# Output of a DFT surrogate for known or invented materials (not simulated directly)

We ran ML-DFT (r2SCAN) on Ba2CaZnSb2F14 in C2/c and found that its hole effective mass m<sub>p</sub>* is 9 m₀. When Sr4SiO6 in R-3c is calculated with ML-DFT (r2SCAN), the hole effective mass m<sub>p</sub>* is 2.5 m₀. We ran ML-r2SCAN+rVV10 on K2HgSnTe2Se2 in No. 42 and found that its hole effective mass m<sub>p</sub>* is 0.7 m₀. We ran ML-DFT (r2SCAN) on Sm<sub>2</sub>CF<sub>2</sub> in P-3m1, #164 and found that its hole effective mass m<sub>p</sub>* is 2.9 m₀. We ran ML-DFT (r2SCAN) on K2Zn2O3 in P21/c and found that its hole effective mass m<sub>p</sub>* is 2.5 m₀. We ran ML-r2SCAN+rVV10 on C<sub>6</sub>H<sub>4</sub>Br<sub>2</sub>O in P2<sub>1</sub>/c, #14 and found that its hole effective mass m<sub>p</sub>* is 5 m₀. When Cs<sub>2</sub>EuRbF<sub>6</sub> (cesium europium rubidium fluoride) in Fm-3m, #225 is calculated with ML-DFT (r2SCAN), the hole effective mass m<sub>p</sub>* is 20 m₀. We ran ML-r2SCAN+rVV10 on CsAlS2 in C2/c and found that its hole effective mass m<sub>p</sub>* is 2.4 m₀. When BaNi<sub>4</sub>O<sub>8</sub> (barium nickel oxide) in P-1, #2 is calculated with ML-r2SCAN+U, the hole effective mass m<sub>p</sub>* is 3.1 m₀. When Rb2ScSi4O10F in P21/m is calculated with ML-DFT (r2SCAN), the hole effective mass m<sub>p</sub>* is 7 m₀. When Ba<sub>2</sub>BAsO in P2<sub>1</sub>/m, #11 is calculated with ML-r2SCAN+rVV10, the hole effective mass m<sub>p</sub>* is 0.8 m₀. When RbSr<sub>2</sub>YS<sub>4</sub> (rubidium strontium yttrium sulfide) in Pmc2<sub>1</sub>, #26 is calculated with ML-r2SCAN+rVV10, the hole effective mass m<sub>p</sub>* is 1.1 m₀.